Machine-learning estimates for known or invented materials (not calculations).

AgGaS₂(110) covered by Rb₂SnCl₆(110)
functional: ML-r²SCAN+rVV10
remark: this method failed a lab check
work of separation: 0.28 J/m²

PdTe(10-10)/SiGe(110)
functional: ML-r²SCAN+rVV10 with HSE06 band edges
remark: this method failed a lab check
electron barrier: 0.83 eV

HfO₂/Ba₃Hf interface, interfacial oxygen 2 nm⁻²
functional: ML-DFT (r2SCAN)
remark: a learned potential made the glass; this method failed a lab check
effective work function: 3.24 eV

AuPt₃Ca₄ (101) surface in No. 123
functional: ML-DFT (r2SCAN)
work function: 2.92 eV

In₀.₅₆₂₅Al₀.₀₆₂₅Ga₀.₃₇₅As–GaSb₀.₆₈₇₅As₀.₃₁₂₅ heterointerface, (001) orientation, at the in-plane lattice constant of InAs
functional: ML-HSE06 + SOC
remark: this method failed a lab check
hole barrier from the first layer into the second: -0.40 eV

film of Sb(0001) on NaF(110) (rock salt structure)
functional: ML-r²SCAN+rVV10
remark: this method failed a lab check
work of separation: 0.24 J/m²

amorphous Hf₂₀.₆La₁₄Al₆.₆O₃₁.₇N₂₇
functional: ML-DFT (r2SCAN)
remark: a learned potential made the glass
static dielectric constant: 22.6

monolayer SnS2 on Cu(110)
functional: ML-r²SCAN+rVV10
unrelaxed work of separation: 4.36 J/m²

BiSn₅La₁₀Nb₈H₂ (123) surface in No. 47
functional: ML-DFT-PBEsol
work function: 3.26 eV

V₅Ge₃ (11-22) surface in No. 193
functional: ML-r²SCAN+rVV10
work function: 4.38 eV

Al₀.₄₃₇₅In₀.₅₆₂₅As–ZnTe₀.₅₆₂₅Se₀.₄₃₇₅ heterointerface, (001) orientation, at the in-plane lattice constant of InP
functional: ML-HSE06 + SOC
remark: this method failed a lab check
hole barrier from the first layer into the second: 0.08 eV

MgTe in No. 194, N at the Te position
functional: ML-DD-RSH-CAM
remark: further charges may be stable
transition level above valence band (0/-1): 0.14 eV

Cd₅TeSe₄ in No. 156, N at the Se position
functional: ML-r²SCAN with HSE06 band edges
remark: further charges may be stable
transition level above valence band (0/-1): 0.07 eV

Ir₂Ca in No. 194, Ir vacancy (V_Ir) diffusion, path: the easiest
functional: ML-r²SCAN on a learned potential's paths
migration barrier: 2.03 eV

ScAl2N6 in R-3m, (0001) surface
functional: ML-DFT (r2SCAN)
surface energy: 0.41 J/m²

InNbO4 in I41/a, In and Nb on each other's sites, charge: 0
functional: ML-DFT (r2SCAN)
energy to exchange two nearby atoms: 1.45 eV